Estimates, from a fitted model

# ML-estimated static dielectric constant; ML-estimated thermal conductivity κ [W m⁻¹ K⁻¹]; ML-estimated bulk modulus [GPa]; ML-estimated band gap energy [electron-volts]; ML-estimated Young's modulus [gigapascals]
Ba₂Mg₀.₉₇Zn₀.₀₃WO₆ (Fm-3m, no. 225) | 18.3 3.9 137 3.62 200
Zr₃SnO₈ (Pbcn, no. 60) | 21.5 5.2 184 4.93 220
NdMgB₅O₁₀ | 8.6 4.8 153 7.18 200
YTiNbO₆ | 25.2 2.5 151 3.62 180
YSbS₄ | 16.4 1.7 46.6 1.88 55
NaSrTaO4 | 22.8 2.0 95 4.61 140
CsK₂NdO₃ | 13.0 1.0 42.0 3.77 44
SmZrTaO₆ | 30.1 2.6 158 4.32 200
PrScTe3 (Pnma) | 21.9 1.0 52 0.49 66
Ca₀.₀₈Ba₀.₉₂CeO₃ | 27.9 3.1 110 3.98 140
selenium(VI) fluoride (SeF₆) | 3.59 1.5 6.9 6.77 11
Sr₃Nb₄Mg₂O₁₅ (P-3m1, no. 164) | 35.6 1.6 133 3.92 180
NaSrAsO₄ | 9.7 2.5 66 5.15 90
CaSr4Ta4O15 | 34.4 1.4 131 4.38 180
BaH22N3F13 | 5.5 1.3 19.3 8.78 23
FeTeMoO₆ | 14.6 1.9 62 2.52 77
NdCTaO6 | 20.6 2.4 114 4.41 130
Bi₀.₁La₀.₉VO₄ | 15.8 2.8 108 3.16 100
CsNdTa₂O₇ | 46.1 1.3 91 3.86 150
CdGe₀.₄Sn₀.₆As₂ | 15.7 3.9 64 0.34 68
Bi(TbO2)3 (C2) | 19.5 1.6 119 3.08 140
Lu₀.₄₂Sc₀.₅₈FeO₃ | 23.9 5.2 181 1.80 220
K3LiIrO4 | 9.5 1.7 40.9 1.07 49
K₂Cd₂InAs₂P | 14.9 1.5 32.2 0.94 46